Estimates for ideal, clean interfaces

According to ML-estimated r²SCAN+rVV10, TiW(110) [Fd$\bar{3}$m] [bcc (110)] on a Ni$_{5}$Ge$_{3}$(110) [C2] substrate has a work of separation of 4.1 J/m². At the ML-estimated r²SCAN+rVV10 level, Cmcm TiSi2(010) on I4mm Pb2ZrTiO6(110) [perovskite (100)] (remark: this method failed a lab check: work of separation) shows a work of separation of 1.8 J/m². According to ML-estimated r²SCAN+rVV10, Cmcm ZrGe2(021) on Im-3m Na(110) has a work of separation of 1.2 J/m². According to ML-estimated r²SCAN+rVV10, yttrium disilicide (001) [I4$_{1}$/amd] on a bismuth oxybromide (001) [P4/nmm] substrate (remark: this method failed a lab check: work of separation) has a work of separation of 0.5 J/m². According to ML-estimated r²SCAN+rVV10, antimony(0001) [R$\bar{3}$m] on a SrCuAs(0001) [P6$_{3}$/mmc] substrate (remark: this method failed a lab check: work of separation) has a work of separation of 0.8 J/m². According to ML-estimated r²SCAN+rVV10, Mo$_{3}$Ga(111) [Pm$\bar{3}$n] on a molybdenum diselenide (0001) [P6$_{3}$/mmc] substrate (remark: this method failed a lab check: work of separation) has a work of separation of 1.3 J/m². According to ML-estimated r²SCAN+rVV10, zirconium(0001) deposited on rhenium diboride (10$\bar{1}$0) (remark: this method has passed no lab check, and failed one on pairs that react) has a work of separation of 5.5 J/m². According to ML-estimated r²SCAN+rVV10, Fm-3m Co2MnSi(211) on Fd-3m Si(100) (remark: this method failed a lab check: work of separation) has a work of separation of 3.6 J/m². According to ML-estimated r²SCAN+rVV10, P4/mmm BaNb4O6(001) on Pnma FeB(110) has a work of separation of 1.6 J/m². At the ML-estimated r²SCAN+rVV10 level, Co$_{2}$MnSi(110) [Fm$\bar{3}$m] on a tantalum(110) [Im$\bar{3}$m] substrate shows a work of separation of 5 J/m². According to ML-estimated r²SCAN+rVV10, chromium tetraboride (100) [Pnnm] on a nickel subsulfide (10$\bar{1}$1) [R32] substrate has a work of separation of 3.4 J/m². According to ML-estimated r²SCAN+rVV10, I41/amd WB(112) on I-4 Ni3P(100) has a work of separation of 4.6 J/m².